# Approximate values from a learned model for materials that may not exist (not calculations)

amorphous Ir43Ge27Al18Zr12 oxide
functional: ML-r2SCAN+rVV10
remark: a learned potential made the glass
density: 6.11 g/cm³

amorphous Fe38Co49Ta13
functional: ML-r²SCAN
remark: a learned potential made the glass
density: 10.02 g/cm³

glassy GeSiSeS (atomic ratio Ge:Si:Se:S = 32:19:24:25)
functional: ML-r2SCAN+rVV10
remark: a learned potential made the glass
density: 3.50 g/cm³

glassy Si17.7Pb10.4Bi10.4O61.5
functional: ML-r2SCAN+rVV10
remark: a learned potential made the glass
density: 6.03 g/cm³

glassy AsS (atomic ratio As:S = 44:56)
functional: ML-r2SCAN+rVV10
remark: a learned potential made the glass
density: 3.20 g/cm³

amorphous Sn60Al17As17W6 oxide
functional: ML-r2SCAN+rVV10
remark: a learned potential made the glass
density: 5.78 g/cm³

amorphous Hf54Ta32Y14 oxide
functional: ML-r2SCAN+rVV10
remark: a learned potential made the glass
density: 8.48 g/cm³

glassy GaSbSe (atomic ratio Ga:Sb:Se = 9:27:64)
functional: ML-r2SCAN+rVV10
remark: a learned potential made the glass
density: 5.05 g/cm³

a-SiScTaOx (Si:Sc:Ta = 91:5:4)
functional: ML-r2SCAN+rVV10
remark: a learned potential made the glass
density: 2.47 g/cm³

glassy La19.2Al11.1Ti8.1O61.6
functional: ML-r2SCAN+rVV10
remark: a learned potential made the glass
density: 5.09 g/cm³

glassy La27.2B6.4Al6.4O60
functional: ML-r2SCAN+rVV10
remark: a learned potential made the glass
density: 5.51 g/cm³

glassy Al14Zr10.9P9.2O65.9
functional: ML-r2SCAN+rVV10
remark: a learned potential made the glass
density: 3.65 g/cm³

glassy Al26.6Zn9.5W3.6O60.2
functional: ML-r2SCAN+rVV10
remark: a learned potential made the glass
density: 4.22 g/cm³

glassy Al19.1P10.8Si4.9O65.3
functional: ML-r2SCAN+rVV10
remark: a learned potential made the glass
density: 2.62 g/cm³

amorphous La49Ta43Hf8 oxide
functional: ML-r2SCAN+rVV10
remark: a learned potential made the glass
density: 7.33 g/cm³

glassy Si17Hf10.3Ti6O66.7
functional: ML-r2SCAN+rVV10
remark: a learned potential made the glass
density: 4.53 g/cm³

glassy MgWN (atomic ratio Mg:W:N = 67:26:7)
functional: ML-r²SCAN
remark: a learned potential made the glass
density: 5.28 g/cm³

glassy GaS (atomic ratio Ga:S = 64:36)
functional: ML-r2SCAN+rVV10
remark: a learned potential made the glass
density: 4.31 g/cm³

amorphous Ni88B8Si4
functional: ML-r²SCAN
remark: a learned potential made the glass
density: 8.62 g/cm³

glassy GeTeSe (atomic ratio Ge:Te:Se = 37:38:25)
functional: ML-r2SCAN+rVV10
remark: a learned potential made the glass
density: 5.01 g/cm³

amorphous Fe52B31Si17
functional: ML-r²SCAN
remark: a learned potential made the glass
density: 6.38 g/cm³

glassy Ti16.3Si10.4La10.4O51N12
functional: ML-r2SCAN+rVV10
remark: a learned potential made the glass
density: 4.48 g/cm³

glassy Ta20.3Y8.5Ca3.9O67.3
functional: ML-r2SCAN+rVV10
remark: a learned potential made the glass
density: 6.94 g/cm³

glassy W20.4Hf6.1O73.5
functional: ML-r2SCAN+rVV10
remark: a learned potential made the glass
density: 5.88 g/cm³